# Machine-learning estimates for possibly hypothetical materials

We ran ML-r²SCAN on Zr2RhCo (Im-3m) and found that its bulk modulus B0 is 153 GPa.